monoclinic Pt$_{2}$VO$_{6}$ [No. 14] was studied in ML-r2SCAN+U, where its splitting between the top valence band and the next same-spin band equals 0.04 eV.
rhombohedral Cs$_{3}$Zn$_{2}$NiF$_{9}$ [No. 166] was studied in ML-r2SCAN+U, where its splitting between the top valence band and the next same-spin band equals 0.00 eV.
CdCrP2O7 [P-1] was studied in ML-r2SCAN+U, where its splitting between the top valence band and the next same-spin band equals 0.18 eV.
Within ML-r2SCAN+U, AgCo2SbF8 [C2/m] is found to have a splitting between the top valence band and the next same-spin band of 0.23 eV.